Values estimated by a neural network for possibly hypothetical materials

[ML-r2SCAN+rVV10] Sb(0001) on NbO(110) (niobium monoxide structure) (remark: this method failed a lab check): W_sep = 1.79 J m-2
[ML-HSE06] C20H36N2O4 (P-1, No. 2): predicted band gap Eg = 5.09 eV
[ML-r2SCAN+U and HSE06] YCaF5 (C2/c, No. 15): ε(0) = 8.7
[ML-r2SCAN+rVV10] Cu(100)/NaInS2(10-11) interface (remark: this method failed a lab check): W_sep = 1.05 J m-2
[ML-r2SCAN+rVV10] C22H24N6O12Sr2 (P-1, No. 2): CBM effective mass = 10.1 m0
[ML-r2SCAN on a learned potential's paths] La3Ti2 (P4/mbm, No. 127), migration of the La vacancy, path: the easiest: E_mig = 0.37 eV
[ML-r2SCAN+rVV10 with HSE06 band edges] 1L Bi2Se3 supported on Ir(110) (remark: this method failed a lab check): n-SBH = -0.53 eV
[an ML model of a dielectric-dependent hybrid + SOC] AgTaO3/Ba0.5Pb0.5TiO3 on BiAl0.25Sc0.75O3(001) (remark: this method failed a lab check): conduction band offset of Ba0.5Pb0.5TiO3 with respect to AgTaO3 = -0.41 eV
[ML-r2SCAN+U+rVV10] GaCd2F6 (P-1, No. 2) (remark: without LO-TO splitting): top zone-centre optical mode = 524 cm^-1
[ML-r2SCAN with hybrid band edges] a-Tm0.6Ca0.4O1.11N0.12/GaN (remark: a learned potential made the glass; this method failed a lab check; 4f levels left out): electron barrier height = 1.20 eV
[an ML model of a dielectric-dependent hybrid + SOC] KTaO3–LaAlO3 heterointerface, pseudomorphic on KNbO3(001) (remark: this method failed a lab check): conduction band offset of LaAlO3 with respect to KTaO3 = 1.66 eV
[an ML model of a dielectric-dependent hybrid + SOC] β-Al0.25In0.5Ga1.25O3–β-Ga1.25Al0.75O3 heterointerface, pseudomorphic on β-Ga2O3(001) (remark: this method failed a lab check): valence band offset of β-Al0.25In0.5Ga1.25O3 with respect to β-Al0.75Ga1.25O3 = 0.24 eV
[ML-r2SCAN] CoNb8Mo3O32 (P1, No. 1): ε(0) = 39.4
[ML-r2SCAN with HSE06 band edges] CaCN2 (R-3m), Li on Ca's site (remark: further charges may be stable): trap level Et − Ev (0/-1) = 0.88 eV
[ML-r2SCAN+rVV10] amorphous Ta84Ge16 oxide (remark: a learned potential made the glass): ΔEf = -2.84 eV/atom
[ML-PBEsol] YCuAsO(001) (P4/nmm, No. 129): WF = 5.23 eV